* Sn₂Cu (space group #139), copper–tin anti-site defect pair, charge: 0: ML-r2SCAN meta-GGA formation energy of a close antisite pair 1.04 eV
* SrRuGa₂ (space group #62), gallium–ruthenium anti-site defect pair, charge: 0: ML-r2SCAN meta-GGA formation energy of a close antisite pair 1.40 eV
* ScPdGa (space group #63), palladium–gallium anti-site defect pair, charge: 0: ML-r2SCAN meta-GGA formation energy of a close antisite pair 0.95 eV
* Ni₄Be₃Bi (space group #129), beryllium–nickel anti-site defect pair, charge: 0: ML-r2SCAN meta-GGA formation energy of a close antisite pair 1.02 eV
* Y₅Pd₂ (space group #15), palladium–yttrium anti-site defect pair, charge: 0: ML-r2SCAN meta-GGA formation energy of a close antisite pair 2.46 eV
* barium monosulfide (space group #186), barium–sulfur anti-site defect pair, charge: 0: ML-r2SCAN+rVV10 formation energy of a close antisite pair 8.36 eV
* Mn₄Al (space group #198), aluminum–manganese anti-site defect pair, charge: 0: ML-r2SCAN meta-GGA formation energy of a close antisite pair 0.00 eV
* TbRh₃Si₂ (space group #74), rhodium–silicon anti-site defect pair, charge: 0: ML-r2SCAN meta-GGA formation energy of a close antisite pair 3.47 eV
* GaSbO4 (space group Pnc2), Sb and Ga on each other's sites, charge: 0: ML-r2SCAN meta-GGA formation energy of a close antisite pair 0.88 eV
* LuBi₇Rh₄S₁₆ (space group #12), sulfur–bismuth anti-site defect pair, charge: 0: ML-r2SCAN meta-GGA formation energy of a close antisite pair 2.04 eV
* orthorhombic MnAl₆, aluminum–manganese anti-site defect pair, charge: 0: ML-r2SCAN meta-GGA formation energy of a close antisite pair 1.36 eV
* Sr3SiGe2Rh3 (space group Pmc21), Ge and Rh on each other's sites, charge: 0: ML-r2SCAN meta-GGA formation energy of a close antisite pair 1.67 eV